Estimated by a model fitted to DFT

According to ML-r2SCAN+rVV10, Ibam V6Si5(011) on Fd-3m NdPt2(110) has an ideal work of separation of 3.39 J/m2.

According to ML-r2SCAN+rVV10, I4/m Nb5Se4(100) on Fm-3m Pt(100) has an ideal work of separation of 2.38 J/m2.

According to ML-r2SCAN+rVV10, Fm-3m Ag(111) on Pnma Ni2Si(001) has an ideal work of separation of 2.44 J/m2.

At the ML-r2SCAN+rVV10 level, Nb₃Al₂C (100) [P4₁32] on HoN (100) [Fm3̄m] (remark: this method failed a lab check: work of separation) shows an ideal work of separation of 2.55 J/m2.

According to ML-r2SCAN+rVV10, SnF₄ (001) [I4/mmm] on MgAl₂O₄ (100) [Fd3̄m] has an ideal work of separation of 2.09 J/m2.

At the ML-r2SCAN+rVV10 level, WC (101̄1) [P6̄m2] on SmRh (111) [Pm3̄m] shows an ideal work of separation of 3.71 J/m2.

According to ML-r2SCAN+rVV10, Hf₃Te₂ (001) [I4/mmm] on LiC (011) [Immm] (remark: this method failed a lab check: work of separation) has an ideal work of separation of 0.33 J/m2.

At the ML-r2SCAN+rVV10 level, AuSn₄ (010) [Ccce] on PtSn (101̄1) [P6₃/mmc] shows an ideal work of separation of 2.05 J/m2.